Surrogate-model predictions for materials that may not exist.

We ran an ML model of a dielectric-dependent hybrid+SOC on the KTa₀.₂₅Nb₀.₇₅O₃/LaLuO₃ interface, strained to Ba₀.₅Ca₀.₅Zr₀.₂₅Hf₀.₇₅O₃ (001) (remark: this method failed a lab check) and found that its electron barrier from the first layer into the second is 3.79 eV. When the cubic HfN(100)/rhombohedral LaAlO₃(011̄2) interface is calculated with ML-r2SCAN+rVV10 with HSE06 band edges (remark: this method failed a lab check), the electron barrier is 1.48 eV. We ran ML-r2SCAN+rVV10 on I4/mmm WSi2(101) on I4/mmm Pt2Si(100) (remark: this method failed a lab check) and found that its work of separation is 3.22 J/m². When monoclinic MgH₆Si₄O₆ (P2₁/c) is calculated with ML-HSE, the estimated band gap is 7.08 eV. When As migration by the interstitial mechanism in SnAs2O7 (C2) (charge: 3, path: the easiest) is calculated with ML-r2SCAN on a learned potential's paths, the migration barrier is 1.07 eV. When P4mm BaTiO3(100) on R-3m NaHoS2(10-14) is calculated with ML-r2SCAN+rVV10 with HSE06 band edges (remark: 4f levels left out), the valence offset (film less substrate) is -1.76 eV. When DyFeO3 (P63cm) is calculated with ML-r²SCAN (remark: without LO-TO splitting), the highest zone-center phonon is 699 cm-1. When V4SnC2P (P-6m2) is calculated with ML-r2SCAN, quasi-harmonic to first order, the mean linear thermal expansion at 300 K by r2SCAN is 8.1 10⁻⁶/K. When the (110) surface of tetragonal NbMnB₂ (I4₁/amd) is calculated with ML-r²SCAN, the surface energy is 2.82 J/m2. We ran ML-r²SCAN on tetragonal HfTaGa (I4̄2m) and found that its resistivity at 300 K is 38.1 μΩ cm. When the (114) surface of tetragonal Mg₄TeSe₂S (P4̄m2) is calculated with ML-r2SCAN+rVV10, the ionization potential is 5.96 eV. We ran ML-HSE on monoclinic K₂Li₂P₂O₇ (C2/c) and found that its formation energy is -2.43 eV/atom. When amorphous Al50B50 oxynitride with 39% N is calculated with ML-r²SCAN (remark: a learned potential made the glass), the static dielectric constant is 7.13. We ran ML-r2SCAN+rVV10 with HSE06 band edges on a beryllium-site vacancy in triclinic HgBe₇Te₈ (P1) (at the allowed chemical potentials that minimize its formation energy) (remark: further charges may be stable) and found that its formation energy with Fermi level in mid gap is -0.03 eV. We ran ML-r2SCAN with HSE06 band edges on a ScGe/6H-SiC(0001̄) stack (remark: this method failed a lab check) and found that its electron barrier is 1.25 eV. We ran ML-HSE on HgNi2F6 (P-31m) and found that its estimated band gap is 3.71 eV. When tetragonal Ce₂MgIr₃Al₄ (P4̄m2) is calculated with ML-r²SCAN, the plasma frequency is 3.10 eV. When the In₀.₃₇₅Ga₀.₆₂₅As₀.₆₈₇₅Sb₀.₃₁₂₅/Al₀.₅₆₂₅Ga₀.₄₃₇₅As₀.₄₃₇₅Sb₀.₅₆₂₅ interface, strained to InAs (110) is calculated with ML-HSE06+SOC (remark: this method failed a lab check), the electron barrier from the first layer into the second is 0.82 eV. When the (061) surface of orthorhombic Er₆Bi₅Te₇ (C222) is calculated with ML-r2SCAN+rVV10, the surface energy is 0.66 J/m2. When W(110) on LaScO3(001) (orthorhombic perovskite structure) is calculated with ML-r2SCAN+rVV10 (remark: this method failed a lab check), the work of separation is 2.08 J/m². We ran ML-r2SCAN with HSE06 band edges on a ScGe/Ge(001) stack (remark: this method failed a lab check) and found that its electron barrier is 0.43 eV. We ran ML-r2SCAN+rVV10 on Au(111) on top of CaTiO₃(100) (remark: this method failed a lab check) and found that its work of separation is 0.70 J/m². We ran ML-r²SCAN on Mg5CuAu6 (P1) and found that its plasma frequency is 7.17 eV. When Ac3BiS6 (R-3) is calculated with ML-r2SCAN+rVV10 (remark: without LO-TO splitting), the highest zone-center phonon is 301 cm-1. We ran ML-HSE06+SOC on Sr4LaInSe4S3 (C222) and found that its hole mass is 1.00 m_e. We ran ML-HSE on aluminum at the magnesium position in cubic LiMgF₃ (Pm3̄m) (remark: further charges may be stable) and found that its transition level above valence band (+1/0) is 8.39 eV. We ran ML-r2SCAN+rVV10 on tetragonal Tm₂Si₂O₅S₂ (I4/mmm) (remark: 4f levels left out) and found that its estimated band gap is 3.26 eV. When hexagonal ScHfSnC (P6₃mc) is calculated with ML-r²SCAN, the shear modulus is 88 GPa. When Pt3Si on amorphous SiO2 is calculated with ML-r²SCAN (remark: a learned potential made the glass), the unrelaxed work of separation is 0.35 J/m². We ran ML-r2SCAN+rVV10 on a dilute solid solution of zirconium in rhombohedral bismuth (Bi) (R3̄m) and found that its heat of solution from its element is 0.82 eV. When Li(110) on top of Li₃PO₄(010) is calculated with ML-r2SCAN+rVV10 with HSE06 band edges, the electron barrier is 2.37 eV. We ran ML-r²SCAN on tetragonal SrCaY₄In₂ (P4/mmm) and found that its formation energy is -0.29 eV/atom.